## NaCl(100)/BaSnO3(110) interface
ML-r²SCAN+rVV10 results
remark: this method failed a lab check
separation work: 0.55 J m-2

## hexagonal La(0001)/Ta(100) interface, coincidence cell 4
ML-r²SCAN+rVV10 results
remark: this method failed a lab check
separation work: 2.66 J m-2

## PdCoO2(01-12)/cubic LaAlO3(110) interface
ML-r²SCAN+rVV10 results
remark: this method failed a lab check
separation work: 1.31 J m-2

## Fd-3m MgCu2(111) on Fm-3m YSe(100)
ML-r²SCAN+rVV10 results
remark: this method failed a lab check
separation work: 1.61 J m-2

## I4/mmm MoSi2(001) on Pnma TlF3(010)
ML-r²SCAN+rVV10 results
remark: this method failed a lab check
separation work: 3.11 J m-2

## trigonal GeO2(10-10)/LiAlSi(110) interface
ML-r²SCAN+rVV10 results
remark: this method failed a lab check
separation work: 2.56 J m-2

## cubic CdS(110)/BaO(100) interface
ML-r²SCAN+rVV10 results
remark: this method failed a lab check
separation work: 0.60 J m-2

## Ru(0001)/NiAl(111) interface
ML-r²SCAN+rVV10 results
remark: this method failed a lab check
separation work: 4.12 J m-2

## WS2(0001)/TiNb3O6(10-11) interface
ML-r²SCAN+rVV10 results
remark: this method failed a lab check
separation work: 0.40 J m-2

## MgRh2O4(110)/Y5Si3(10-10) interface
ML-r²SCAN+rVV10 results
remark: this method failed a lab check
separation work: 5.25 J m-2

## LuMg(110)/HfS2(0001) interface
ML-r²SCAN+rVV10 results
remark: this method failed a lab check
separation work: 1.68 J m-2

## Na2S(111)/tetragonal MoO2(001) interface, coincidence cell 4
ML-r²SCAN+rVV10 results
remark: this method failed a lab check
separation work: 0.98 J m-2